| Compound | Space group | System | Theory | Remark | Result |
|---|---|---|---|---|---|
| Ca$_3$BeSe$_4$ | No. 215 | - | ML-G0W0 with spin-orbit coupling | - | predicted band-gap energy 4.22 eV |
| K$_2$Ba$_3$Li$_2$PtS$_4$ | No. 9 | - | ML-r²SCAN+rVV10 | - | static dielectric constant κ 12.4 |
| manganese in titanium at 500 K | - | - | ML-DFT-r2SCAN | - | grain boundary segregation free energy -0.17 eV |
| film of rhombohedral YOF(01-12) on cubic PbSe(111) | - | - | ML-r²SCAN+rVV10 with HSE06 band edges | - | E$_v$(YOF) - E$_v$(PbSe) -3.79 eV |
| Ca$_2$PdN$_2$ | No. 139 | - | ML-DFT-r2SCAN | without LO-TO splitting | highest Γ-point phonon frequency 698 cm⁻¹ |
| Zr$_4$Mn$_6$Nb$_4$RuRh | No. 217 | - | ML-DFT-r2SCAN | - | direction-averaged coefficient of linear thermal expansion (CLTE) at room temperature 8.5 ppm/K |
| Ca$_2$IrSi$_2$ | No. 127 | - | ML-DFT-r2SCAN | - | enthalpy of formation -0.68 eV per atom |
| Ti$_3$IrN | No. 63 | (023) facet | ML-DFT-r2SCAN | - | surface energy γ 2.34 J m⁻² |